Rough figures, taken from calculations and perturbed at random

crystal	symmetry	case	method	remark	result
monoclinic HfO₂	P2₁/c, #14	Lu–Y defect pair (LuHf–YHf)	approximate hybrid DFT (HSE06)	-	pairing energy (Lu_Hf[−] + Y_Hf[−] ⇌ (Lu_Hf-Y_Hf)[2−], positive if bound) -0.12 eV
α-Al₂O₃	R3̄c, #167	Cl–F defect pair (ClO–FO)	approximate hybrid DFT (HSE06)	the host may rearrange around Cl_O(-1)	pairing energy (Cl_O[−] + F_O[−] ⇌ (Cl_O-F_O)[2−], positive if bound) 2.12 eV
diamond-cubic Ge	Fd3̄m, #227	Sb–Si defect pair (SbGe–SiGe)	approximate hybrid DFT (HSE06)	-	pairing energy (neutral defects, positive if bound) 0.48 eV
3C-SiC	-	B–vacancy defect pair (BSi–VSi)	approximate hybrid DFT (HSE06)	B_Si–v_Si(+1) can rearrange into a lower defect; B_Si–v_Si(0) can rearrange into a lower defect; B_Si–v_Si can rearrange into a lower defect; at or just beyond a band edge in HSE06	(+/0) defect level above the top of the valence band -0.28 eV
monoclinic ZrO₂	-	Ta–O defect pair (Ta_Zr–Oᵢ)	approximate hybrid DFT (HSE06)	Ta_Zr–O_i(+1) is lower with its parts further apart	pairing energy (Ta_Zr[+] + Oᵢ[0] ⇌ (Ta_Zr-Oᵢ)[+], positive if bound) -0.1 eV